Machine-learning estimates, not calculations

{"compound": "zircon-type ZrSiO4", "system": "La_Zr–Hf_Si", "method": "ML-estimated HSE06", "remark": "shallow levels aren't counted", "(+/0) charge transition level above the VBM [eV]": 0.2}
{"compound": "β-Ga2O3", "space_group": "C2/m", "system": "Hf on Ga's site next to Mo on Ga's site", "method": "ML-predicted HSE06", "remark": "shallow levels aren't counted", "(3+/2+) charge transition level above the VBM [eV]": 1.69}